Ag2CdGePo4 (I-4) was studied in ML-r2SCAN, where its bulk modulus equals 36.7 GPa.